We used a machine-learned model to estimate what the named method would give for every value below; these are not calculations or measurements. Some random noise has been added.

Estimated r2SCAN meta-GGA predicts the segregation energy (energy change on moving the dopant from inside the semiconductor to its most stable interface site) for Y3Ge5 (AlB2 type with ordered vacancies) on Si(111) with substitutional Al on the Si site at the interface (remark: an idealized interface) to be -0.61 eV.
The estimated r2SCAN meta-GGA best-site segregation energy for the N interstitial at the junction of HfMo2 and Si(100) (remark: an idealized interface) is about -1.21 eV.
For a single Zr interstitial located at the Si(111)/YGa (relaxed from COD 2310244) boundary (remark: an idealized interface), the segregation energy (dopant energy at the best interface site minus that inside the semiconductor) at the estimated r2SCAN meta-GGA level of theory is about -2.0 eV.
The short answer is that the estimated r2SCAN meta-GGA solute segregation energy (energy with the dopant at its preferred interface site less that with it in the semiconductor) for As occupying one Si site at the buried interface of NiGe (MnP type)-covered Si(111) (remark: an idealized interface) is about -0.5 eV.
With estimated r2SCAN meta-GGA, the segregation energy (final minus initial energy as the dopant leaves the semiconductor interior for the best interface site) for one Mn atom in an interstitial position at the interface of Si(111) with an overlayer of Au (remark: an idealized interface) is about -1.03 eV.
Next is the Si_Ge substitutional defect placed at the Zr3Si2-on-Ge(111) interface (remark: an idealized interface), where estimated r2SCAN meta-GGA puts the dopant segregation energy at 0.1 eV.
Estimated r2SCAN meta-GGA puts the solute segregation energy (energy with the dopant at its preferred interface site less that with it in the semiconductor) for Ga at a site normally held by Si at the buried interface of Mg0.8Al0.2O1.1-covered Si(100) (remark: an idealized interface; a learned potential made the glass) at 0.2 eV.
Note that the estimated r2SCAN meta-GGA solute segregation energy (energy with the dopant at its preferred interface site less that with it in the semiconductor) for Sb substituting for Si at the plane of contact between Cr (bcc) and SiGe(100) (remark: an idealized interface) is about -0.88 eV.
In the estimated r2SCAN meta-GGA description of the Hf_i defect sitting between the Ni2Ga3 (relaxed from COD 7221118) film and the Si(100) surface (remark: an idealized interface), the bulk-to-interface transfer energy (dopant energy at the best interface site minus that in the semiconductor) is -2.8 eV.
Turning to N on the Ge sublattice at the plane of contact between Ir2Si (Co2Si type) and Ge(111) (remark: an idealized interface), the estimated r2SCAN meta-GGA solute segregation energy (energy with the dopant at its preferred interface site less that with it in the semiconductor) amounts to -1.3 eV.
System: Se substituting for Si sitting between the Y film and the Si(111) surface (remark: an idealized interface); functional: estimated r2SCAN meta-GGA; segregation energy per dopant atom: -5.10 eV.
